Estimates for ideal, clean interfaces

tetragonal MoSi2(001) covered by tetragonal CoSn2(110) was studied in ML-estimated r²SCAN+rVV10, where its ideal work of separation equals 2.4 J m-2.

hexagonal KSnAs(10-10) covered by β-Mo2N(001) was studied in ML-estimated r²SCAN+rVV10 (remark: this method failed a lab check: work of separation), where its ideal work of separation equals 1.5 J m-2.

Within ML-estimated r²SCAN+rVV10, orthorhombic VB(010) covered by monoclinic Ni5Ge3(100) is found to have an ideal work of separation of 4.7 J m-2.

Within ML-estimated r²SCAN+rVV10, orthorhombic Mo2C(010) covered by orthorhombic Y4C5(110) is found to have an ideal work of separation of 3.4 J m-2.

orthorhombic AlTaO4(010) covered by α-Ta(110) was studied in ML-estimated r²SCAN+rVV10 (remark: this method failed a lab check: work of separation), where its ideal work of separation equals 2.1 J m-2.

rhombohedral Bi2Te2Se(0001) covered by C49 ZrSi2(001) was studied in ML-estimated r²SCAN+rVV10 (remark: this method failed a lab check: work of separation), where its ideal work of separation equals 0.6 J m-2.

Cu3Au(111) deposited on Si-terminated V3Si(111) was studied in ML-estimated r²SCAN+rVV10 (remark: this method has passed no lab check, and failed one on pairs that react), where its ideal work of separation equals 3.2 J m-2.

tetragonal Ga2AsP(100) [zincblende (110)] covered by cubic Ca(110) was studied in ML-estimated r²SCAN+rVV10 (remark: this method failed a lab check: work of separation), where its ideal work of separation equals 2.3 J m-2.